Approximate values from a learned model for real and hypothetical materials

Y₃AlGaFe [C2] by ML-r²SCAN -> shear modulus G 33.8 GPa
largely disordered HfRu on amorphous HfSiO4 with 7 O/nm² between them by ML-r²SCAN (remark: a learned potential made the glass) -> unrelaxed work of separation 2.70 J/m²
In₆NiRu₂ [Fmmm] by ML-r²SCAN -> plasma frequency 3.90 eV
AlSi₃N₅ [P2₁/m] by ML-r²SCAN -> effective hole mass 1.88 m0
PtGe on InGaAs2(110) by ML-r2SCAN with HSE06 band edges (remark: this method failed a lab check) -> electron barrier height 0.02 eV
amorphous Nb–Si–P–O (15.7 at.% Nb, 10.8 at.% Si, 3.6 at.% P and 69.9 at.% O) by ML-r²SCAN (remark: a learned potential made the glass) -> εs 10.5
amorphous Si–Al–Zn–O (24.8 at.% Si, 6.5 at.% Al, 4.7 at.% Zn and 64 at.% O) by ML-r2SCAN+rVV10 (remark: a learned potential made the glass) -> density (d) 2.58 g/cm^3
Ni₇P₂ [P6̄2m] by ML-r²SCAN -> estimated band gap 0.00 eV
Li₄Mn₂(SeO₄)₃ [P1̄] by ML-r2SCAN+U -> estimated band gap 2.42 eV
Ga₄SnO₇ [Pmn2₁], gallium-on-tin antisite by ML-DD-RSH-CAM (remark: further charges may be stable) -> trap level Et − Ev (0/+1) 3.08 eV
Ba7Pd5Ga12 [P-43m] by ML-r²SCAN -> compression modulus 50.7 GPa
amorphous As77Ge17Sn6 oxide by ML-r2SCAN+rVV10 (remark: a learned potential made the glass) -> energy of formation from the elements -1.53 eV/atom
junction between Al₀.₇₅Ga₀.₂₅As₀.₆₈₇₅Sb₀.₃₁₂₅ and InₓGa₁₋ₓAs (x = 0.875) (substrate: GaAs(001)) by ML-HSE06+SOC (remark: this method failed a lab check) -> hole barrier from Al₀.₇₅Ga₀.₂₅As₀.₆₈₇₅Sb₀.₃₁₂₅ into In₀.₈₇₅Ga₀.₁₂₅As -0.15 eV
Hf₆MoW₂N₆ [C222₁] by ML-r²SCAN -> electrical resistivity at 300 K 30.3 μΩ cm
ZrTa₉Si₂AsC₆S₅ [P1] by ML-HSE06 -> estimated band gap 0.00 eV
Pu₆Cd₂C [Fm3̄m] by ML-r²SCAN -> estimated band gap 0.00 eV
NiPd₅ [C2/m] by ML-r²SCAN -> shear modulus G 59 GPa
Ca3Al2As4 [C2/c], (10-1) surface by an ML model of the study of adsorption in HSE06 (starting from r2SCAN+rVV10's structures) -> E_ads(H) from HSE06 0.76 eV
Ra₂NiPtO₆ [P3̄m1] by ML-r2SCAN+U (remark: without LO-TO splitting) -> maximum zone-center phonon frequency (no LO-TO splitting) 638 cm-1
Li₄PrTl₂Cd₃P₅ [P1̄] by ML-r²SCAN -> CBM effective mass 0.47 m0
NaGd₂Sc₄Bi₃Te₅ [P6₃/mmc] by ML-HSE06 -> estimated band gap 0.00 eV
2H-AgAlO₂, (101̄2) face by ML-r²SCAN -> ionization potential (IP) 5.02 eV
amorphous Fe66Cu25Nb9 by ML-r²SCAN (remark: a learned potential made the glass; the modulus is about 15% above a fully relaxed glass's) -> tensile modulus 130 GPa
ZrMg₂ [Fd3̄m], (311) face by ML-r²SCAN -> meta-GGA (r2SCAN) adsorption energy for *F -2.77 eV